Q: What does ML-r²SCAN give for orthorhombic Fe₆AgNi₅ in No. 65?
A: The mean acoustic wave velocity is 3.11 km/s.

Task: estimate the ML-r²SCAN result for cubic Laves phase ZrNi₂.
Answer: mean acoustic wave velocity 3.48 km/s

Q: What does ML-r²SCAN give for RuHg7As8P8 in P1?
A: The mean acoustic wave velocity is 1.69 km/s.

Q: What does ML-r²SCAN give for MgAu2GaAl in P3m1?
A: The mean acoustic wave velocity is 2.33 km/s.

Task: estimate the ML-r²SCAN result for tetragonal Cu₄GeS₈ in No. 98.
Answer: mean acoustic wave velocity 2.86 km/s

Task: estimate the ML-r²SCAN result for orthorhombic TiNi₅ in No. 65.
Answer: mean acoustic wave velocity 3.75 km/s

Q: What does ML-r²SCAN give for monoclinic Cs₈In₂Ni in No. 12?
A: The mean acoustic wave velocity is 1.121 km/s.

Q: What does ML-r²SCAN give for triclinic KCu₂AsS₃ in No. 2?
A: The mean acoustic wave velocity is 2.35 km/s.

Task: estimate the ML-r²SCAN result for La10Cd2Cu3O20 in I-4.
Answer: mean acoustic wave velocity 3.03 km/s

Task: estimate the ML-r²SCAN result for monoclinic Ca₃MgCo₄PdO₁₂ in No. 14.
Answer: mean acoustic wave velocity 4.54 km/s

Q: What does ML-r²SCAN give for tetragonal CrMnPd₁₄ in No. 123?
A: The mean acoustic wave velocity is 2.57 km/s.

Task: estimate the ML-r²SCAN result for triclinic BeAl₂Si₃O₁₀ in No. 2.
Answer: mean acoustic wave velocity 5.79 km/s

Q: What does ML-r²SCAN give for rhombohedral Nb₂V₃Hf in No. 166?
A: The mean acoustic wave velocity is 2.21 km/s.

Q: What does ML-r²SCAN give for orthorhombic Cs₂GePb₂Se₄ in No. 70?
A: The mean acoustic wave velocity is 1.32 km/s.

Task: estimate the ML-r²SCAN result for orthorhombic Ga₂Fe₁₈Sn₃ in No. 69.
Answer: mean acoustic wave velocity 2.76 km/s

Task: estimate the ML-r²SCAN result for NiPd2Zn5 in I4/mmm.
Answer: mean acoustic wave velocity 2.45 km/s

Task: estimate the ML-r²SCAN+rVV10 result for orthorhombic Ca₂HgSb₂ in No. 36.
Answer: mean acoustic wave velocity 2.05 km/s

Q: What does ML-r²SCAN give for tetragonal YRhSi₃ in No. 107?
A: The mean acoustic wave velocity is 3.67 km/s.

Q: What does ML-r²SCAN give for tetragonal Ba₃Al₄Cu₁₀Ag in No. 139?
A: The mean acoustic wave velocity is 2.10 km/s.

Q: What does ML-r²SCAN give for triclinic Y₂TaIn in No. 2?
A: The mean acoustic wave velocity is 2.32 km/s.

Task: estimate the ML-r²SCAN result for trigonal ordered LaNi₂In₀.₅Ga₀.₅ in No. 164.
Answer: mean acoustic wave velocity 2.28 km/s

Q: What does ML-r²SCAN give for rhombohedral GaSb₃(VO₄)₆ in No. 146?
A: The mean acoustic wave velocity is 3.23 km/s.

Q: What does ML-r²SCAN give for RhIrIn2 in Pmn21?
A: The mean acoustic wave velocity is 2.40 km/s.

Task: estimate the ML-r²SCAN result for tetragonal Ba₃Sc₂F₁₂ in No. 127.
Answer: mean acoustic wave velocity 2.84 km/s

Q: What does ML-r²SCAN give for cubic NdZr₃Mo₆H₃O₂₇ in No. 202?
A: The mean acoustic wave velocity is 2.98 km/s.

Task: estimate the ML-r²SCAN result for cubic SrIrP in No. 198.
Answer: mean acoustic wave velocity 2.31 km/s

Q: What does ML-r²SCAN give for Ca16Sn16Pd35O5 in P4/mmm?
A: The mean acoustic wave velocity is 2.38 km/s.

Task: estimate the ML-r²SCAN result for rhombohedral MgPt₂Zn₂In₂ in No. 166.
Answer: mean acoustic wave velocity 1.88 km/s

Q: What does ML-r²SCAN give for monoclinic RaCrSeO₆ in No. 5?
A: The mean acoustic wave velocity is 2.91 km/s.

Q: What does ML-r²SCAN give for rhombohedral Ba₃NiIrO₆ in No. 167?
A: The mean acoustic wave velocity is 2.68 km/s.

Task: estimate the ML-r²SCAN result for cubic Cu₄LaSn₃O₁₂ in No. 229.
Answer: mean acoustic wave velocity 3.87 km/s

Q: What does ML-r²SCAN give for tetragonal LuFe₂Al₂ in No. 139?
A: The mean acoustic wave velocity is 2.83 km/s.